ML estimates for materials that may not exist (not first-principles results).

[ML-r²SCAN] Ti3Mo–amorphous SiO2 interface (remark: a learned potential made the glass; this method failed a lab check): effective work function of the metal on the dielectric = 3.76 eV
[ML-r²SCAN] Hf3Ni–amorphous HfSiO4 interface (remark: a learned potential made the glass; this method failed a lab check): effective work function of the metal on the dielectric = 3.91 eV
[ML-r²SCAN] La3Cr–amorphous SiO2 interface (remark: a learned potential made the glass; this method failed a lab check): effective work function of the metal on the dielectric = 3.12 eV
[ML-r²SCAN] crystalline V3ScN4–amorphous HfO2 interface (remark: a learned potential made the glass; this method failed a lab check): effective work function of the metal on the dielectric = 3.89 eV
[ML-r²SCAN] PbW–amorphous SiO2 interface (remark: a learned potential made the glass; this method failed a lab check): effective work function of the metal on the dielectric = 3.99 eV
[ML-r²SCAN] Au3V on amorphous ZrO2 with 4.5 O/nm² between them (remark: a learned potential made the glass; this method failed a lab check): effective work function of the metal on the dielectric = 5.08 eV
[ML-r²SCAN] Re3Fe on amorphous ZrO2 (remark: a learned potential made the glass; this method failed a lab check): effective work function of the metal on the dielectric = 4.28 eV
[ML-r²SCAN] Pb3Sc–amorphous HfO2 interface (remark: a learned potential made the glass; this method failed a lab check): effective work function of the metal on the dielectric = 3.56 eV
[ML-r²SCAN] crystalline Al3Ti–amorphous HfO2 interface (remark: a learned potential made the glass; this method failed a lab check): effective work function of the metal on the dielectric = 3.58 eV
[ML-r²SCAN] SrTl–amorphous ZrO2 interface (remark: a learned potential made the glass; this method failed a lab check): effective work function of the metal on the dielectric = 3.55 eV
[ML-r²SCAN] Hf–amorphous HfSiO4 interface, interfacial oxygen 2 nm⁻² (remark: a learned potential made the glass; this method failed a lab check): effective work function of the metal on the dielectric = 3.88 eV
[ML-r²SCAN] crystalline Hf3MnN4–amorphous Al2O3 interface, interfacial oxygen 4.5 nm⁻² (remark: a learned potential made the glass; this method failed a lab check): effective work function of the metal on the dielectric = 4.46 eV
[ML-r²SCAN] largely disordered CdZr on amorphous Al2O3 with 2 O/nm² between them (remark: a learned potential made the glass; this method failed a lab check): effective work function of the metal on the dielectric = 3.69 eV
[ML-r²SCAN] Mo3Ti–amorphous HfO2 interface (remark: a learned potential made the glass; this method failed a lab check): effective work function of the metal on the dielectric = 3.78 eV
[ML-r²SCAN] crystalline Nb3TaN4–amorphous HfO2 interface (remark: a learned potential made the glass; this method failed a lab check): effective work function of the metal on the dielectric = 3.96 eV
[ML-r²SCAN] crystalline ZrC–amorphous HfSiO4 interface, interfacial oxygen 7 nm⁻² (remark: a learned potential made the glass; this method failed a lab check): effective work function of the metal on the dielectric = 4.04 eV
[ML-r²SCAN] largely disordered LaW on amorphous ZrO2 (remark: a learned potential made the glass; this method failed a lab check): effective work function of the metal on the dielectric = 3.49 eV
[ML-r²SCAN] crystalline CuZrN2–amorphous Al2O3 interface, interfacial oxygen 7 nm⁻² (remark: a learned potential made the glass; this method failed a lab check): effective work function of the metal on the dielectric = 5.20 eV
[ML-r²SCAN] CaHf on amorphous Al2O3 (remark: a learned potential made the glass; this method failed a lab check): effective work function of the metal on the dielectric = 3.28 eV
[ML-r²SCAN] Pt3Cu–amorphous HfO2 interface (remark: a learned potential made the glass; this method failed a lab check): effective work function of the metal on the dielectric = 4.93 eV
[ML-r²SCAN] crystalline W3TaN4 on amorphous HfO2 (remark: a learned potential made the glass; this method failed a lab check): effective work function of the metal on the dielectric = 4.75 eV
[ML-r²SCAN] crystalline Pt3W–amorphous HfSiO4 interface (remark: a learned potential made the glass; this method failed a lab check): effective work function of the metal on the dielectric = 5.19 eV
[ML-r²SCAN] La3Mn–amorphous HfO2 interface (remark: a learned potential made the glass; this method failed a lab check): effective work function of the metal on the dielectric = 3.30 eV
[ML-r²SCAN] largely disordered HfSi–amorphous ZrO2 interface (remark: a learned potential made the glass; this method failed a lab check): effective work function of the metal on the dielectric = 3.74 eV